Estimates from a network trained on simulations for possibly hypothetical materials (not calculations):

compound; space group; method; result
CaGeNNi; P4/nmm; ML-DFT-r2SCAN; free-carrier plasma frequency 3.29 eV
BrCl2Ga; Fddd; ML-r²SCAN and r²SCAN+rVV10; high-frequency dielectric constant 3.26